ML-r2SCAN shifted to the HSE06 gap gives rhombohedral SrMgPH (R-3m) a predicted excess of the optical onset over the energy gap of 0.78 eV.